Estimated by a model fitted to DFT

Calculations on the Be_i-F_i complex in bulk hexagonal BN with ML-HSE06 yield an association energy for Be_i(+2) + F_i(-1) → Be_i–F_i(+1) of 3.34 eV.
Calculations on the B_Al-Sn_Al pair in wurtzite AlN with ML-HSE06 yield a binding energy of the pair in charge state +1 of 0.21 eV.
With ML-estimated HSE06, we obtain for a complex of a Cl atom occupying an O site and substitutional Re on the La sublattice in hexagonal La2O3 in P-3m1 (remark: shallow levels aren't counted) a thermodynamic +4/+3 level above the valence band of 1.68 eV.
With estimated HSE06, we obtain for Ag on Si's site next to interstitial F in silicon an energy lowering upon pairing, Ag_Si(0) + F_i(-1) → Ag_Si–F_i(-1) of 1.09 eV.
With estimated r2SCAN, we obtain for W substituting Cd and migrating via a Cd vacancy [+2] in CdTe (zinc-blende) a hopping barrier for long-range diffusion of 1.75 eV.
With estimated HSE06, we obtain for a complex of substitutional Sn on the Si site and the Be interstitial at nearest-neighbour separation in alpha-quartz SiO2 in P3221 a binding energy (positive if they attract) (Sn_Si(-1) + Be_i(0) + e⁻ → Sn_Si–Be_i(-2)) of 1.26 eV.
With estimated HSE06, we obtain for a N_i interstitial beside a V_Zn vacancy in wurtzite ZnO (remark: shallow levels aren't counted) a +2/+1 charge-state transition energy above the VBM of 0.55 eV.
With surrogate HSE, we obtain for substitutional N next to vanadium at an interstitial site in cubic diamond (C) a pairing energy (Fermi energy at the conduction band edge, positive means attraction) of 2.96 eV.
Calculations on rhenium substituting for scandium beside a fluorine atom occupying an oxygen site in cubic Sc2O3 in Ia-3 with ML-HSE06 (remark: shallow levels aren't counted) yield a ε(-2/-3) referenced to the valence band edge of 5.5 eV.
With surrogate HSE06, we obtain for the nearest-neighbour configuration of Cl on the Se sublattice and substitutional Hf on the W site in bulk 2H-WSe2 a E_B (neutral) of 2.09 eV.
Calculations on C on Ti's site next to Sc on Ti's site in rutile TiO2 with ML-predicted HSE06 yield a binding energy of the pair in charge state -1 of 0.24 eV.
Calculations on La on the Ca site next to a Zr_Ca substitution in CaF2 in Fm-3m with surrogate HSE06 yield an energy released by the reaction La_Ca(0) + Zr_Ca(-1) + e⁻ → La_Ca–Zr_Ca(-2) of 1.35 eV.